Surrogate-model predictions

Crystal	Space group	System	Method	Migration barrier [eV]
anatase TiO2	-	titanium-vacancy-assisted migration of titanium-site yttrium, net charge -5	ML-hybrid DFT (HSE06)	2.28
SiC	P63mc	Sc migration by the vacancy mechanism, 4H, on Si's site, paired with a vacancy of Si, charge -2	ML-estimated DFT (r2SCAN)	3.57